Rough figures, taken from calculations and perturbed at random.

The segregation energy E_seg from the AlN interior for Sc substituting for Al or Ga at the AlN/GaN(0001) interface (2.85×10¹⁴ per cm²), according to approximate r2SCAN, is -0.03 eV.
For the W_sep (unrelaxed) of crystalline Os3Zr on amorphous ZrO2 with 4.5 O/nm² between them (remark: a learned potential made the glass), approximate r2SCAN yields about 4.1 J/m².
Approximate HSE06 puts the donor level (0/+) above Ev for Ga-site In neighboring Ga-site Ca in GaN at -0.17 eV.
Q: What is the approximate HSE06 ΔE_seg (bulk Si → interface) for thallium substituted for germanium or silicon at the interface of Ge grown on Si(111) (1.95×10¹⁴ per cm²)? A: -0.38 eV.
Result for F on O's site next to Hf on Al's site in α-Al2O3 (R-3c) (remark: some electrons of F_O–Hf_Al(-3) may be the host's own; some electrons of Hf_Al(-2) may be the host's own), approximate r2SCAN level, Eb for (F_O–Hf_Al)^{3-} formed from F_O^{-} + Hf_Al^{2-} (positive = bound): about 3.02 eV.
Method: approximate r²SCAN+rVV10 with HSE06 band edges; property: conduction band offset Ec(BaTiO3) − Ec(CaSnO3); structure: the orthorhombic BaTiO3(100)/orthorhombic CaSnO3(010) interface; value: about 1.4 eV.
In the case of Si on Al's site next to Zn on Al's site in wurtzite AlN (P63mc), the donor level (0/+) above Ev from approximate PBE0 is 0.92 eV.
With the approximate HSE06 + SOC functional, the conduction band offset Ec(In0.625Ga0.375As0.625P0.375) − Ec(In0.625Al0.375As) for the InAlAs (62.5% In)–In0.625Ga0.375As0.625P0.375 heterointerface (substrate: InP(001)) works out to about -0.31 eV.
The value we adopt for the approximate HSE06 Eb for (F_O–V_Hf)^{3-} formed from F_O^{+} + V_Hf^{4-} (positive = bound) of a Hf vacancy neighboring O-site F in monoclinic HfO2 (P2_1/c, #14) (remark: v_Hf(-4) may not be converged) is about 2.1 eV.
